Surrogate-model predictions

crystal & space group & case & theory & remark & result \\
\hline
HfO2 & Pca21 & nearest-neighbor pair of a F atom at an interstitial site and Si substituting for Hf & ML-HSE06 & shallow levels aren't counted & ε(0/-1) referenced to the valence band edge 1.35 eV \\
bulk 2H-MoS2 & - & Ca on Mo's site next to Ca on Mo's site & ML-predicted HSE06 & shallow levels aren't counted & transition level above valence band (0/-1) 0.5 eV \\
alpha-GaN & - & nearest-neighbour pair of substitutional K on the Ga site and a single Mn interstitial & ML-estimated HSE06 & shallow levels aren't counted & +2/+1 charge-state transition energy above the VBM 0.25 eV \\
4H-SiC & No. 186 & vanadium on the C site neighboring B on the C site & estimated HSE & shallow levels aren't counted & ε(0/+) − E_v 0.81 eV \\
monoclinic ZrO2 & P21/c & 1NN complex of one O atom in an interstitial position with an extra C atom between lattice sites & estimated HSE06 & shallow levels aren't counted & (0/-1) level measured from the valence band maximum 3.4 eV \\